compound, functional, result
Fm-3m SrO(100) on I41/amd TiO2(101), ML-r²SCAN+rVV10 with HSE06 band edges, hole barrier from SrO into TiO₂ 2.06 eV
Pnma SnS(100) on R-3c Al2O3(01-12), ML-r²SCAN+rVV10 with HSE06 band edges, hole barrier from SnS into Al₂O₃ 3.46 eV